Au₈MgIr in P4/nmm, tetragonal by ML-r2SCAN meta-GGA → modulus of rigidity (G) 25.3 GPa
Sr₄PdPt₂ in C2/m, monoclinic by ML-r2SCAN meta-GGA → modulus of rigidity (G) 18.2 GPa
HgH₂S in C2/m, monoclinic by ML-r2SCAN+rVV10 → modulus of rigidity (G) 5.6 GPa
Zr₂BiP in P6₃/mmc, hexagonal by ML-r2SCAN meta-GGA → modulus of rigidity (G) 66 GPa